Rough figures, taken from calculations and perturbed at random

formula, symmetry, case, method, remark, result
NiSi2, Fm-3m, "He migration by the interstitial mechanism, fluorite-type", approximate r2SCAN, -, ΔEm for 3D migration 3.91 eV
MoS2, P63/mmc, "Au migration by the interstitial mechanism, bulk 2H, charge +1", approximate r2SCAN, "r2SCAN's barrier changed by -0.11 eV from the smaller supercell to the larger, so it may not be converged in the cell's size", migration barrier within the (0 0 1) plane 0.37 eV
ZnO, P63mc, "H migration by the interstitial mechanism, wurtzite, charge +1", approximate r2SCAN, -, ΔEm for 3D migration 0.6 eV
zinc blende GaAs, -, "interstitial P (P_i) diffusion, singly negative", approximate r2SCAN, -, ΔEm for 3D migration 1.07 eV
wurtzite BeO, -, "F–vacancy pair moving on the O sublattice, triply positive", approximate r2SCAN, "The guest and the vacancy have formal charges of one sign, so they may repel, and be kept together only by the definition", migration barrier within the (0 0 1) plane 2.2 eV
ZnSe, F-43m, "Al migration by the vacancy mechanism, zinc-blende, on Zn's site, paired with a vacancy of Zn, charge -1", approximate r2SCAN, -, ΔEm for 3D migration 1.27 eV
AlN, P63mc, "Cr migration by the interstitial mechanism, wurtzite, charge +3, unpaired electrons: 3", approximate r2SCAN, -, migration barrier within the (0 0 1) plane 2.59 eV
diamond-cubic Si, -, "interstitial Zr (Zr_i) diffusion, net charge 0, unpaired electrons: 2", approximate r2SCAN, "At the lowest form or the saddle a carrier is only weakly bound, and spreads over much of the supercell", ΔEm for 3D migration 2.34 eV
cuprite Cu2O, -, "interstitial Ag (Ag_i) diffusion, net charge 0, unpaired electrons: 1", approximate r2SCAN, "The search reached its limit of time before it had tried every likely hop, so a lower path is likelier than usual; The lowest form's or the saddle's largest moves, in the smaller cell and then in HSE06, add up to over 0.8 Å, so HSE06's value is less sure", ΔEm for 3D migration 0.56 eV
rutile GeO2, -, "interstitial Co (Co_i) diffusion, triply positive", approximate HSE06, "At the highest saddle the closed shell isn't the lowest electronic state; If the spin changes on the way, to 4 unpaired electrons, the barrier in r2SCAN in the smaller cell could be as low as 1.75 eV; If the spin changes on the way, to 2 unpaired electrons, the barrier in r2SCAN could be as low as 1.59 eV; If the spin changes on the way, to 2 unpaired electrons, the barrier in HSE06 could be as low as 1.46 eV", Em along [1 -1 0] 3.17 eV
HfO2, P21/c, "As migration by the interstitial mechanism, monoclinic, charge -1", approximate r2SCAN, -, migration barrier within the (1 0 0) plane 1.7 eV
monoclinic ZrO2, -, "interstitial In (In_i) diffusion, triply positive", approximate r2SCAN, -, migration barrier within the (-1 0 2) plane 2.58 eV
MgO, Fm-3m, "Li migration by the interstitial mechanism, rock-salt, charge +1", approximate r2SCAN, -, ΔEm for 3D migration 1.04 eV
CdTe, F-43m, "Zn migration by the interstitial mechanism, zinc-blende, charge +2", approximate r2SCAN, -, ΔEm for 3D migration 1.19 eV
bulk 2H-WS2, -, "interstitial Fe (Fe_i) diffusion, net charge 0, unpaired electrons: 2", approximate r2SCAN, -, migration barrier within the (0 0 1) plane 0.86 eV
rutile TiO2, -, "interstitial Li (Li_i) diffusion, singly positive", approximate r2SCAN, "The lowest form's or the saddle's largest moves, in the smaller cell and then in HSE06, add up to over 0.8 Å, so HSE06's value is less sure", Em along [0 0 1] 0.49 eV